Read every value below as a machine-learned estimate of what the stated method would give, not as a calculation or measurement. Some random noise has been added.

The defect-pair binding energy for the 1NN complex of an interstitial vanadium atom with the P-on-Si substitution in Si (remark: all defects neutral), according to ML-predicted HSE06, is about 0.5 eV.
Next is a single Cu atom replacing Ge as a nearest neighbour of the Cu_i defect in germanium, where ML-predicted HSE06 puts the neutral binding energy (referenced to the two isolated neutral defects, positive if pairing is favoured) at 1.2 eV.
This section concerns the first-neighbour pair formed by Mg occupying one Ge site and substitutional H in Ge (Fd-3m), whose defect-pair binding energy (all species neutral, positive for attraction) in ML-predicted HSE06 is about 1.38 eV.
The ML-predicted HSE06 prediction for the association energy (energy released on pairing, with all species neutral) of Au substituting for Ge paired with Cd substituting for Ge at nearest-neighbour distance in germanium is 0.97 eV.
Estimated complex binding energy (sum of the two neutral formation energies minus that of the neutral pair) for H substituting for Si and substitutional Sn on the Ge site in adjacent positions in the SiGe lattice (ML-predicted HSE06): 0.8 eV.
Evaluating the interstitial trapping energy (energy before capture minus energy after, neutral charge states throughout) for one Hf atom in an interstitial position trapped by a single SV defect in Ge with ML-predicted HSE06 gives about 3.6 eV.
What does ML-predicted HSE06 give for the neutral-pair binding energy (positive when the pair is more stable than its separate neutral parts) of As at a site normally held by Si in the first coordination shell of substitutional Mn on the Ge site in SiGe, ordered as zinc blende (the real alloy is random)? 2.0 eV.
The ML-predicted HSE06 number for the pair stabilization energy (energy saved by combining two neutral defects into a neutral complex) of the S-on-Ge substitution paired with a single Nb atom replacing Ge at nearest-neighbour distance in SiGe, ordered as zinc blende (the real alloy is random) is about 0.9 eV.
